Crystal & Functional & Interface dipole (ID) [eV] \\
\hline
cubic LaAlO3(110) with a B1 KI(100) overlayer & ML-r2SCAN+rVV10 & -0.7 \\
Cmc21 Cs2Se3(010) on Fm-3m MgSe(100) & ML-r2SCAN+rVV10 & -2.0 \\
monoclinic As2Te3(001) with a monoclinic NbAs2(10-1) overlayer & ML-r2SCAN+rVV10 & 0.6 \\
cubic LiBr(100) with a hexagonal CuAlO2(10-10) overlayer & ML-r2SCAN+rVV10 & -0.2 \\
rhombohedral Al4C3(0001) with a L10 MnPt(101) overlayer & ML-r2SCAN+rVV10 & 1.7 \\
β-ZrMo2O8(001) with a hexagonal VP(10-10) overlayer, coincidence cell 2 & ML-r2SCAN+rVV10 & -0.3 \\
rhombohedral KNdS2(10-14) with a perovskite GdGaO3(001) overlayer & ML-r2SCAN+rVV10 & 0.4 \\
tetragonal Ba4As2O(001) with a β-PbF2(111) overlayer & ML-r2SCAN+rVV10 & 0.5 \\
β-BeO2H2(011) with a tetragonal Cu2ZnGeSe4(101) overlayer & ML-r2SCAN+rVV10 & 1.1 \\
tetragonal ZnP2(001) with a C49 ZrSi2(021) overlayer & ML-r2SCAN+rVV10 & 0.8 \\
palmierite-type Ba3V2O8(0001) with a trigonal HfTe2(0001) overlayer & ML-r2SCAN+rVV10 & 0.6 \\
rhombohedral AgScO2(01-12) with a rhombohedral CaCN2(11-20) overlayer & ML-r2SCAN+rVV10 & -0.9 \\